These calculated values have been blurred a little, so none is exact.

For the E_bind (positive means attraction) for neutral defects for an O_i-O_i pair in InGaZnO4 (IGZO) (P2/m, compositionally ordered alloy), the approximate HSE06 hybrid DFT value is -0.6 eV.
Evaluating the work of separation W_sep for P4/mmm FeNi(101) on R-3c Ga2O3(0001) (remark: this method failed a lab check: work of separation) with approximate r2SCAN+rVV10 gives about 1.55 J/m².
For Sn_Ge or Sn_Si at the Si0.5Ge0.5/Si(110) interface (1.19×10¹⁴ cm⁻²) (remark: the alloy is an ordered stand-in), the approximate HSE06 hybrid DFT segregation energy from bulk Si is about 0.03 eV.
We consider Pb in Ta at 700 K, for which the approximate r2SCAN meta-GGA Gibbs free energy of grain boundary segregation is -0.5 eV.
The E_bind (positive means attraction) for neutral defects that approximate HSE06 hybrid DFT assigns to a Te_As-Se_As pair in cubic gallium arsenide is -0.13 eV.
For reference, the approximate HSE06 hybrid DFT energy of the highest saddle point for an impurity jump for V_O-mediated S_O diffusion in wurtzite beryllium oxide (+2 charge state) is about 1.51 eV.
The approximate r2SCAN meta-GGA functional places the activation energy for diffusion (Ea) for Mg migration by the vacancy mechanism in Ag (Fm-3m, fcc, on Ag's site, paired with a vacancy of Ag) at 1.50 eV.
Approximate r2SCAN meta-GGA GB segregation energy at the energetically preferred site for the Rh(C) alloy at 550 K: -0.9 eV.
Entry for As in place of N at the interface of AlN on GaN(0001) (2.85×10¹⁴ per cm²): approximate HSE06 hybrid DFT energy change on moving the impurity from the main interface site to the N site in the bulk of AlN = about 1.4 eV.
Based on approximate HSE06 hybrid DFT, the E_bind (positive means attraction) for neutral defects for Hf on Al's site next to Li on Al's site in wurtzite AlN (P63mc) is estimated at about 4.19 eV.
The E_bind (positive means attraction) for (P_C-P_C)^2- formed from P_C^0 + P_C^0 + 2 e⁻ obtained with approximate HSE06 hybrid DFT for P on C's site next to P on C's site in C (Fd-3m) (remark: P_C–P_C(-2) has rearranged away from the named sites; the host may rearrange around P_C–P_C(-2)) is about 3.7 eV.
According to approximate r2SCAN meta-GGA, the metastable charge-state transition level (3+/2+) referenced to the VBM for a P_Si-C_O pair in alpha-quartz silica (remark: the host may rearrange around C_O–P_Si(+3); C_O–P_Si(+3) may not be converged) equals about 0.52 eV.
Using approximate r2SCAN+rVV10 with HSE06 band edges, we find that the CBM of PbBi2Te4 relative to BiTeBr for the 2D heterostructure PbBi2Te4/BiTeBr is 0.2 eV.
At the approximate r2SCAN meta-GGA level, the segregation energy from bulk Ge for substitutional Ga on Ge or Si sites at the Ge/Si(001) interface (1.69×10¹⁴ cm⁻²) is about 0.08 eV.
